Estimates from a network trained on simulations.

Crystal; Space group; Theory; Magnitude of the hydrostatic piezoelectric coefficient d_h [pC/N]
triclinic Be1 F6 H2 O2 Ra1 Te1; P1, #1; ML-DFT (r2SCAN); 4.7